Surrogate-model predictions

[surrogate r²SCAN+rVV10] hexagonal Ta4AlC3(0001)/monoclinic LaNbO4(110) (remark: this method failed a lab check: work of separation): ideal work of separation (W_sep) = 1.1 J m-2
[surrogate r²SCAN+rVV10] Fm-3m CoSi2(111) on P63/m Si3N4(0001) (remark: this method failed a lab check: work of separation): ideal work of separation (W_sep) = 3.47 J m-2
[surrogate r²SCAN+rVV10] tetragonal FePt(100)/L21 Co2MnGe(100): ideal work of separation (W_sep) = 5.18 J m-2
[surrogate r²SCAN+rVV10] α-Co2Si(101)/fcc Cu(111): ideal work of separation (W_sep) = 3.71 J m-2
[surrogate r²SCAN+rVV10] cubic TiN(100)/tetragonal MnPd(001): ideal work of separation (W_sep) = 2.35 J m-2
[surrogate r²SCAN+rVV10] Fm-3m CrN(100) on Pnma SrZrO3(010): ideal work of separation (W_sep) = 2.56 J m-2
[surrogate r²SCAN+rVV10] hexagonal MgB2(10-11)/cubic NdSe(100): ideal work of separation (W_sep) = 1.43 J m-2
[surrogate r²SCAN+rVV10] marcasite-type NiSb2(010)/M-LiTa3O8(110) (remark: this method failed a lab check: work of separation): ideal work of separation (W_sep) = 0.4 J m-2
[surrogate r²SCAN+rVV10] tetragonal Cr5B3(001)/B1 CdO(100) (remark: this method failed a lab check: work of separation): ideal work of separation (W_sep) = 3.68 J m-2
[surrogate r²SCAN+rVV10] cubic GaAs(110)/cubic KMgF3(100): ideal work of separation (W_sep) = 0.33 J m-2
[surrogate r²SCAN+rVV10] Ni2B(112) with a Pt3Sn(111) overlayer (remark: this method has passed no lab check, and failed one on pairs that react): separation work = 3.46 J m-2
[surrogate r²SCAN+rVV10] rutile-type RuO2(100)/cubic C(100) (remark: this method failed a lab check: work of separation): ideal work of separation (W_sep) = 5.27 J m-2
[surrogate r²SCAN+rVV10] P-3m1 Ti2O(10-10) on Pm-3m LaPd3(100): ideal work of separation (W_sep) = 4.64 J m-2
[surrogate r²SCAN+rVV10] TaN(11-20) (P-6m2)/tetragonal SnO2(110) (remark: this method failed a lab check: work of separation): ideal work of separation (W_sep) = 2.68 J m-2
[surrogate r²SCAN+rVV10] A15 Nb3Au(100)/hexagonal WC(10-10): ideal work of separation (W_sep) = 4.4 J m-2
[surrogate r²SCAN+rVV10] fcc Cu(111)/wolframite-type ZnWO4(110) (remark: this method failed a lab check: work of separation): ideal work of separation (W_sep) = 1.11 J m-2